Surrogate-model predictions

formula & theory & remark & work of separation [J/m²] \\
\hline
Fm-3m PtIn2(110) on Fm-3m SnF3(100) & ML-r2SCAN+rVV10 & this method failed a lab check: work of separation & 0.38 \\
film of Mo(110) on wurtzite-structured AlN(11−20) & ML-r2SCAN+rVV10 & this method failed its lab check & 2.53 \\
P-62m Pd2Si(10-10) on P2/c YTaO4(11-1) & ML-r2SCAN+rVV10 & this method failed a lab check: work of separation & 1.09 \\
CeO2(110)/BaPdS2(110) & ML-r2SCAN+rVV10 & - & 0.91 \\
K2Se3(010)/Sr2TiO4(001) & ML-r2SCAN+rVV10 & - & 0.49 \\
BaSe(100)/RbSmO2(10-14) & ML-r2SCAN+rVV10 & - & 0.42 \\
film of Mo(110) on rock salt-structured BaO(001) & ML-r2SCAN+rVV10 & this method failed a lab check: a work of adhesion's change between two substrates & 1.36 \\
YB4(001)/SiO2(110) [I-42d] & ML-r2SCAN+rVV10 & this method failed a lab check: work of separation & 3.11 \\